Output of a DFT surrogate (not calculations).

## Ti10MnB4C3 (space group P3m1)
ML-DFT-r2SCAN results
bulk modulus: 164 GPa

## a-Co$_{64}$Ga$_{16}$Zr$_{20}$
ML-DFT-r2SCAN results
remark: a learned potential made the glass
formation energy: -0.11 eV/atom

## Cd$_3$Sb$_2$S (space group P$\bar{6}$m2)
ML-DFT-r2SCAN results
shear modulus: 13.7 GPa

## ZrSe$_4$ (space group I4$_1$/a), (211) facet
ML-DFT-r2SCAN results
surface energy: 0.18 J/m2

## Al$_5$Mo$_3$Ti$_2$ (space group R$\bar{3}$m)
ML-r²SCAN, quasi-harmonic to first order results
mean linear thermal expansion at 300 K by r2SCAN: 8.2 10⁻⁶/K

## RuAl(110) on Sc2O3(110) (bixbyite structure)
ML-r²SCAN+rVV10 results
remark: this method failed a lab check
work of separation: 1.38 J/m²

## β-Ga$_{1.25}$Al$_{0.75}$O$_3$/β-Al$_{0.5}$In$_{0.25}$Ga$_{1.25}$O$_3$ heterojunction, ($\bar{2}$01) orientation, at the in-plane lattice constant of β-Al$_{1.25}$In$_{0.25}$Ga$_{0.5}$O$_3$
an ML model of a dielectric-dependent hybrid + spin-orbit coupling results
remark: this method failed a lab check
hole barrier from the first layer into the second: -0.31 eV

## TiMn2Rh3 (space group P4/mmm), (100) surface
ML-RPBE results
adsorption energy of N by RPBE: -0.99 eV

## seleninyl fluoride (SeOF$_2$) (space group Pca2$_1$)
ML-DFT-HSE06 results
estimated band gap: 5.90 eV

## Sn$_4$Au$_3$Mn (space group P3m1), neutral Sn vacancy (VSn), Sn-rich
ML-DFT-r2SCAN results
formation energy: 0.70 eV

## a-SiO$_2$/a-HfO$_2$ heterostructure with a ternary oxide interlayer of 75 cation% Cs and 25 cation% Ac
ML-DFT-r2SCAN results
remark: a learned potential made the glass; this method failed a lab check; the HfO2 is largely crystalline
threshold shift: -1.855 V

## CuTi2SbO6 (space group Cm)
ML-DFT-r2SCAN results
electronic permittivity by r2SCAN: 6.22